Output of a DFT surrogate for materials that may not exist (not first-principles results):

ML-r²SCAN+U run on LaY7Ni4F32 (R3) finished: lowest energy among non-FM spin configurations, referenced to FM = 0 meV per magnetic atom
ML-DFT (r2SCAN) run on intermetallic NbPd2Au (Pmmn, #59) finished: vibrational free energy at 50 K = 25 meV/atom
ML-DFT (r2SCAN) run on intermetallic LaIrPt (Pnma, #62) finished: λ_dip (reflectance) = 493 nm
ML-DFT (r2SCAN) run on intermetallic PdCu2Zn (P4/nmm, #129) finished: lowest energy among non-FM spin configurations, referenced to FM = 1 meV per magnetic atom
ML-DFT (r2SCAN) run on AcLuO3 (R3c) finished: vibrational free energy at 100 K = 45 meV/atom
ML-DFT (r2SCAN) run on SrMoAsO6 (P312) finished: square of the maximum thickness-mode electromechanical coupling factor = 0.2 %
ML-DFT (r2SCAN) run on FeTi3ZrSi2P2 (I4mm, #107) finished: θ_Debye = 575 K
ML-r²SCAN with HSE06 band edges run on BiAs2PO9 (P2/c, #13), Mg-on-Bi substitution (remark: further charges may be stable) finished: (0/−) charge transition level below the CBM = 3.9 eV